Within ML-r2SCAN meta-GGA, Bi2Mo3O12 (dibismuth trimolybdenum dodecaoxide) (space group Pbcn, orthorhombic) is found to have a static permittivity of 17.1.